Estimates, from a fitted model

compound | ML-estimated surface electron affinity [eV]
NaCdPS3 (P21/c, monoclinic): 3.06
H6NPbSeCl3: 3.00
Rb3NaSe8Ge3: 3.07
Cd2H6C6ClN9: 2.49
Zn0.99Sn1.01N2: 4.78
K3Fe2Cl7: 2.81
Pr2AlN3: 1.99
Tb0.1Ga0.9As (F-43m, cubic): 4.28